YbTe (Fm-3m), (110) surface by ML-r2SCAN → work function 2.95 eV